Estimated by a model fitted to DFT

Compound	Method	Remark	Work of separation [J/m²]
NbSe3(001) on a PbF2(111) substrate	surrogate r2SCAN+rVV10	this method failed a lab check: work of separation	0.31
WB(001) on a PaN(100) substrate	surrogate r2SCAN+rVV10	-	2.95
P6/mmm NbB2(10-11) on C2/m BaBiO3(10-1)	surrogate r2SCAN+rVV10	this method failed a lab check: work of separation	2.75
Pm-3m TbMg(110) on Pbcn CaNb2O6(100)	surrogate r2SCAN+rVV10	this method failed a lab check: work of separation	0.79
P63mc InN(10-10) on Cmce LaOS(110)	surrogate r2SCAN+rVV10	-	1.37
I-42d ZnCN2(110) on P4mm BaTiO3(110)	surrogate r2SCAN+rVV10	-	0.85
Hf2Te(100) on a MgTiO3(10-14) substrate	surrogate r2SCAN+rVV10	this method failed a lab check: work of separation	1.34
I-4 ZnIn2Te4(100) on F-43m AlSb(100)	surrogate r2SCAN+rVV10	-	1.05
InTe(111) on a Ba3MgNb2O9(0001) substrate	surrogate r2SCAN+rVV10	this method failed a lab check: work of separation	0.92
Pmc21 AlInN2(010) [wurtzite (10-10)] on R-3m Sr3V2O8(0001)	surrogate r2SCAN+rVV10	-	1.18
Ni3N(10-11) on a GeSe(100) substrate	surrogate r2SCAN+rVV10	this method failed a lab check: work of separation	2.63
P-3m1 Nd2O2Se(01-11) on F-43m LiZnP(110)	surrogate r2SCAN+rVV10	-	0.84
Pbca ZnAs(010) on Fm-3m KF(100)	surrogate r2SCAN+rVV10	-	0.24
SiC(110) [F-43m] on a NaBr(110) substrate	surrogate r2SCAN+rVV10	-	0.85
Mo2C(101) on a BAsO4(100) substrate	surrogate r2SCAN+rVV10	this method failed a lab check: work of separation	2.25
Fm-3m Rh(110) on F-43m CuBr(110)	surrogate r2SCAN+rVV10	this method failed a lab check: work of separation	1.9
AgScSe2(10-10) on a NaCl(100) substrate	surrogate r2SCAN+rVV10	-	0.38
BaTe3(001) on a ZnAl2Se4(001) substrate	surrogate r2SCAN+rVV10	-	0.44
Ru5Si3(110) on a SrF2(110) substrate	surrogate r2SCAN+rVV10	this method failed a lab check: work of separation	0.95
Pm-3m CsPbF3(100) on Fddd InOF(011)	surrogate r2SCAN+rVV10	-	0.97
Pmn21 Cu2CdSiSe4(110) on P21/c Ba3P14(010)	surrogate r2SCAN+rVV10	-	0.62
P63/m Nb3Se4(10-10) on P213 RhSi(100)	surrogate r2SCAN+rVV10	-	1.63
Ti5Al2C3(0001) on a Ga2Te5(100) substrate	surrogate r2SCAN+rVV10	this method failed a lab check: work of separation	2.83
LaPd3(110) on a MoP(10-10) substrate	surrogate r2SCAN+rVV10	-	3